Ag₃Al₉Ba₂Mn₉V₁₅ in P4/mmm; ML-r2SCAN; intensity reflection coefficient at 450 nm: 50.6 %
Ga₃La₂MgNb₄ in P-4m2; ML-r2SCAN; intensity reflection coefficient at 450 nm: 55.0 %